According to an ML model of a dielectric-dependent hybrid + spin-orbit coupling, a K0.5Ag0.5Ta0.5Nb0.5O3/YScO3 heterostructure (substrate: KTa0.25Sb0.75O3(001)) (remark: this method failed a lab check) has an electron barrier from the first layer into the second of 3.32 eV.
At the ML model of a dielectric-dependent hybrid + spin-orbit coupling level, NaTa0.75Sb0.25O3/KTa0.75Sb0.25O3 on NaSbO3(001) (remark: this method failed a lab check) shows an electron barrier from the first layer into the second of -0.50 eV.
According to an ML model of a dielectric-dependent hybrid + spin-orbit coupling, a CaZrO3/CaGe0.25Ti0.75O3 heterostructure (substrate: Ba0.5Pb0.5Hf0.5Ti0.5O3(001)) (remark: this method failed a lab check) has an electron barrier from the first layer into the second of -1.88 eV.
According to an ML model of a dielectric-dependent hybrid + spin-orbit coupling, a β-Al0.75In0.5Ga0.75O3/β-Ga1.75Al0.25O3 heterostructure (substrate: β-Al0.5Ga1.5O3(001)) (remark: this method failed a lab check) has an electron barrier from the first layer into the second of 0.20 eV.
At the ML model of a dielectric-dependent hybrid + spin-orbit coupling level, a Na0.5K0.5TaO3/BiScO3 heterostructure (substrate: PrScO3(001)) (remark: this method failed a lab check) shows an electron barrier from the first layer into the second of 0.47 eV.
At the ML model of a dielectric-dependent hybrid + spin-orbit coupling level, AgNbO3/KNbO3 on LaSc0.25In0.75O3(001) (remark: this method failed a lab check) shows an electron barrier from the first layer into the second of 0.00 eV.
At the ML model of a dielectric-dependent hybrid + spin-orbit coupling level, Sr0.5Pb0.5Zr0.25Ti0.75O3/LaScO3 on LaScO3(001) (remark: this method failed a lab check) shows an electron barrier from the first layer into the second of 2.61 eV.
At the ML model of a dielectric-dependent hybrid + spin-orbit coupling level, a β-Ga1.5In0.5O3/β-AlGa0.75In0.25O3 heterostructure (substrate: β-Ga2O3(001)) (remark: this method failed a lab check) shows an electron barrier from the first layer into the second of 0.87 eV.